{"compound": "film of TiC(100) on HfSiO4(100)", "method": "ML-r2SCAN+rVV10", "remark": "this method failed a lab check", "ideal work of separation (W_sep) [J m⁻²]": 0.95}
{"compound": "film of NbRh3(110) on CaPtF6(01-12)", "method": "ML-r2SCAN+rVV10", "remark": "this method failed a lab check", "ideal work of separation (W_sep) [J m⁻²]": 2.44}
{"compound": "film of Cs2TeCl6(100) on Rh(111)", "method": "ML-r2SCAN+rVV10", "remark": "this method failed a lab check", "ideal work of separation (W_sep) [J m⁻²]": 0.60}
{"compound": "Pnna GeAsSe(001) on Cmcm NbB(001)", "method": "ML-r2SCAN+rVV10", "remark": "this method failed a lab check", "ideal work of separation (W_sep) [J m⁻²]": 1.86}
{"compound": "film of LaZn5(11-21) on Zr3Al3C5(0001)", "method": "ML-r2SCAN+rVV10", "remark": "this method failed a lab check", "ideal work of separation (W_sep) [J m⁻²]": 2.39}
{"compound": "P63/mmc K3As(0001) on I4/mmm Bi2O2Te(101)", "method": "ML-r2SCAN+rVV10", "remark": "this method failed a lab check", "ideal work of separation (W_sep) [J m⁻²]": 0.86}
{"compound": "Im-3m V(100) on C2/m TiO(20-1)", "method": "ML-r2SCAN+rVV10", "remark": "this method failed a lab check", "ideal work of separation (W_sep) [J m⁻²]": 3.74}
{"compound": "film of Pd13Te3(100) on TiAl(101)", "method": "ML-r2SCAN+rVV10", "remark": "this method failed a lab check", "ideal work of separation (W_sep) [J m⁻²]": 4.23}
{"compound": "film of NbGe2(10-10) on CuAu3(111)", "method": "ML-r2SCAN+rVV10", "remark": "this method failed a lab check", "ideal work of separation (W_sep) [J m⁻²]": 2.49}
{"compound": "film of Ba4As2O(001) on TcP3(100)", "method": "ML-r2SCAN+rVV10", "remark": "this method failed a lab check", "ideal work of separation (W_sep) [J m⁻²]": 1.05}
{"compound": "film of SiC(110) (F-43m) on Ni3B(010)", "method": "ML-r2SCAN+rVV10", "remark": "this method failed a lab check", "ideal work of separation (W_sep) [J m⁻²]": 4.29}
{"compound": "film of Cr2AlC(0001) on bcc W(110)", "method": "ML-r2SCAN+rVV10", "remark": "this method failed a lab check", "ideal work of separation (W_sep) [J m⁻²]": 6.03}